Surrogate-model predictions

surrogate hybrid DFT (HSE06) predicts that a Cr–Si defect pair (Cr_i–Si_B) in BN [F-43m] (remark: shallow levels aren't counted) has a transition level above valence band (+2/+1) of 3.04 eV.
ML-hybrid DFT (HSE06) predicts that a Si–Ag defect pair (Si_Ge–Ag_Ge) in Ge-I has a binding energy (positive if they attract) (between neutral defects) of 0.03 eV.
surrogate hybrid DFT (HSE06) predicts that a La–Be defect pair (La_Sn–Be_Sn) in rutile SnO2 has a binding energy (positive if they attract) (Be_Sn(0) + La_Sn(0) → Be_Sn–La_Sn(0)) of 1.94 eV.
surrogate DFT (r2SCAN) predicts that F hopping between interstitial positions in CdTe [F-43m] (zinc-blende, q=+1) has a migration barrier of 0.73 eV.
ML-predicted hybrid DFT (HSE06) gives a Mo–C defect pair (Mo_Hf–C_Hf) in monoclinic HfO2 [P21/c] a binding energy (positive if they attract) (C_Hf(0) + Mo_Hf(0) → C_Hf–Mo_Hf(0)) of 0.46 eV.
ML-hybrid DFT (HSE06) predicts that an O–In defect pair (O_C–In_C) in 4H-SiC has a binding energy (positive if they attract) (Fermi level at mid-gap) of 1.73 eV.
ML-predicted hybrid DFT (HSE06) gives a Ni–N defect pair (Ni_i–N_O) in theta-Al2O3 a binding energy (positive if they attract) (Fermi level at the valence band's top) of -1.34 eV.
surrogate hybrid DFT (HSE06) gives diffusion of the K_In-V_In complex in InP [F-43m] (zinc-blende, q=-5) a migration barrier of 2.18 eV.